Estimates, from a fitted model

# ML-estimated low-frequency dielectric constant
HCl3O11: 5.2
P4bm Ba2Zr(GeO4)2: 15.2
Ba2SrSi2O7: 11.3
C2/c NaSc(WO4)2: 14.4
Sr5P3F: 20.7
Sr6Y2Ti4O17: 70
Ba2GdTaO6: 38.5
Fe2(SO3)3: 6.8
P-62m Na3Sb3B2O12: 11.6
Ca0.4Sr1.6Ce0.016YNbO6.032: 29.2
B2Cl4O13: 4.40
Co2NiGe2O7: 10.1
Y2Sn2Te2O5: 17.7
P21/c Ca2GdSbO6: 17.7
Pbcm HgGaN4C4: 4.15
Pr2ZnO4: 23.9
Mn0.6Cd0.4Se: 10.2
RhBr3: 6.4
P-1 BrCl2: 3.97
Zn4NdB3O10: 9.8
Zr3SnO8: 22.2
GdDyO3: 21.4
Ba2NdNb0.2Ta0.8O6: 39.3
Lu2ZnB4O10: 9.9